Estimated by a model fitted to DFT

{"formula": "cubic PrB6 (111) deposited on rhombohedral Al6Ge5 (10-11)", "xc": "ML-r²SCAN+rVV10", "remark": "this method failed a lab check: work of separation", "work of separation [J/m²]": 1.33}
{"formula": "L12 HfIr3 (100) deposited on rock-salt MgO (100)", "xc": "ML-r²SCAN+rVV10", "remark": "this method failed a lab check: work of separation", "work of separation [J/m²]": 1.14}
{"formula": "α-W (111) deposited on cubic LiBr (110)", "xc": "ML-r²SCAN+rVV10", "remark": "this method failed a lab check: work of separation", "work of separation [J/m²]": 0.73}
{"formula": "tetragonal TiAl (001) deposited on cubic LaH2 (110)", "xc": "ML-r²SCAN+rVV10", "work of separation [J/m²]": 1.71}
{"formula": "bcc Nb (110) deposited on cubic SiGe (110)", "xc": "ML-r²SCAN+rVV10", "remark": "this method failed a lab check: work of separation", "work of separation [J/m²]": 3.41}
{"formula": "hexagonal ZnO (10-10) deposited on orthorhombic SrCaSn (100)", "xc": "ML-r²SCAN+rVV10", "work of separation [J/m²]": 1.7}
{"formula": "CrB-type TaB (010) deposited on cubic SrPd2 (111)", "xc": "ML-r²SCAN+rVV10", "work of separation [J/m²]": 2.68}
{"formula": "tetragonal YB4 (110) deposited on orthorhombic Ru5Si3 (010)", "xc": "ML-r²SCAN+rVV10", "work of separation [J/m²]": 4.07}